These calculated values have been blurred a little, so none is exact

According to approximate HSE06, Sn on the Hf site adjacent to La on the Hf site in monoclinic hafnium dioxide (P2₁/c) has a (-1/-3) level relative to the valence band maximum of 4.58 eV. According to approximate HSE06, N on O's site next to P on Si's site in alpha-quartz SiO2 (P3221) has a (+1/0) level relative to the valence band maximum of 1.69 eV. According to approximate HSE06, Hf on the Al site adjacent to Ca on the Al site in α-aluminium oxide has a (+1/0) level relative to the valence band maximum of 1.05 eV. At the approximate HSE06 level, a P monovacancy adjacent to Be on the In site in indium(III) phosphide (InP) shows a (+2/0) level relative to the valence band maximum of 0.64 eV.